Estimated by a model fitted to DFT

Crystal; Case; Theory; Remark; 0/-1 ionization level above the VBM [eV]
4H-SiC; P_Si-V_Si complex; surrogate HSE06; shallow levels aren't counted; 1.85